ML estimates for materials that may not exist

amorphous Co66W34 at 1.805 g/cm³ / ML-r2SCAN+rVV10 (remark: a learned potential made the glass) / E-modulus: 177 GPa
a-Hf0.57Sn0.36Al0.07O1.965 / ML-r2SCAN+rVV10 (remark: a learned potential made the glass) / E-modulus: 141 GPa
amorphous Zr89La11 oxynitride with 74% N / ML-r2SCAN+rVV10 (remark: a learned potential made the glass) / E-modulus: 140 GPa
a-Ge15Sb37Se48 / ML-r2SCAN+rVV10 (remark: a learned potential made the glass) / E-modulus: 22.8 GPa
a-Ta0.82Bi0.18O2.32 / ML-r2SCAN+rVV10 (remark: a learned potential made the glass) / E-modulus: 83 GPa
amorphous Hf65Al27Y8 oxide / ML-r2SCAN+rVV10 (remark: a learned potential made the glass) / E-modulus: 150 GPa
a-Si0.58Sc0.2B0.12W0.1O1.94 / ML-r2SCAN+rVV10 (remark: a learned potential made the glass) / E-modulus: 58 GPa
a-Si0.78Hf0.22OxNy (N/(N+O) = 0.32) / ML-r2SCAN+rVV10 (remark: a learned potential made the glass) / E-modulus: 120 GPa
a-Ba0.44Si0.41Y0.15O1.485 / ML-r2SCAN+rVV10 (remark: a learned potential made the glass) / E-modulus: 57 GPa
a-Si0.92H0.08 (mass density 2.354 g cm⁻³) / ML-r2SCAN+rVV10 (remark: a learned potential made the glass) / E-modulus: 113 GPa
amorphous La56Ni36Ti5Al3 oxide / ML-r2SCAN+rVV10 (remark: a learned potential made the glass) / E-modulus: 84 GPa
amorphous Mo44Ta30W26 / ML-r2SCAN (remark: a learned potential made the glass; the modulus is about 15% above a fully relaxed glass's) / E-modulus: 175 GPa
a-Ge32Sb28Se40 / ML-r2SCAN+rVV10 (remark: a learned potential made the glass) / E-modulus: 29.5 GPa
amorphous Co68B25W7 / ML-r2SCAN (remark: a learned potential made the glass; the modulus is about 15% above a fully relaxed glass's) / E-modulus: 202 GPa
a-W0.71Al0.29OxNy (N/(N+O) = 0.5) / ML-r2SCAN+rVV10 (remark: a learned potential made the glass) / E-modulus: 120 GPa
a-C60Ca29H11 (mass density 2.014 g cm⁻³) / ML-r2SCAN+rVV10 (remark: a learned potential made the glass) / E-modulus: 82 GPa
a-Si0.55La0.3Ti0.15O1.85 / ML-r2SCAN+rVV10 (remark: a learned potential made the glass) / E-modulus: 75 GPa
a-Zr0.63Al0.25Si0.12O1.875 / ML-r2SCAN+rVV10 (remark: a learned potential made the glass) / E-modulus: 132 GPa
a-Nb0.8Hf0.2O2.4 / ML-r2SCAN+rVV10 (remark: a learned potential made the glass) / E-modulus: 76 GPa
amorphous 69.3HfO2·30.7In2O3 / ML-r2SCAN+rVV10 (remark: a learned potential made the glass) / E-modulus: 126 GPa
a-Si0.41C0.59 (mass density 2.572 g cm⁻³) / ML-r2SCAN+rVV10 (remark: a learned potential made the glass) / E-modulus: 249 GPa
a-Sn0.47B0.42Si0.11O1.79 / ML-r2SCAN+rVV10 (remark: a learned potential made the glass) / E-modulus: 79 GPa
B15Fe81P4 metallic glass / ML-r2SCAN (remark: a learned potential made the glass; the modulus is about 15% above a fully relaxed glass's) / E-modulus: 163 GPa
amorphous Fe64B19Zr17 / ML-r2SCAN (remark: a learned potential made the glass; the modulus is about 15% above a fully relaxed glass's) / E-modulus: 143 GPa
amorphous In38W32Zn21Si9 oxide / ML-r2SCAN+rVV10 (remark: a learned potential made the glass) / E-modulus: 70 GPa
amorphous Ti57Ge28Zr15 oxide / ML-r2SCAN+rVV10 (remark: a learned potential made the glass) / E-modulus: 103 GPa
a-Si0.92Mg0.06Al0.02O1.93 / ML-r2SCAN+rVV10 (remark: a learned potential made the glass) / E-modulus: 71 GPa
a-In0.47Sn0.45Zr0.08O1.765 / ML-r2SCAN+rVV10 (remark: a learned potential made the glass) / E-modulus: 119 GPa
a-Si0.51Ti0.49O2 / ML-r2SCAN+rVV10 (remark: a learned potential made the glass) / E-modulus: 72 GPa
a-S18Sb15Se10Te57 / ML-r2SCAN+rVV10 (remark: a learned potential made the glass) / E-modulus: 19.2 GPa
a-Ge0.57Te0.23Si0.16La0.04O1.98 / ML-r2SCAN+rVV10 (remark: a learned potential made the glass) / E-modulus: 52.5 GPa
a-In12Sb6Te82 / ML-r2SCAN+rVV10 (remark: a learned potential made the glass) / E-modulus: 21.0 GPa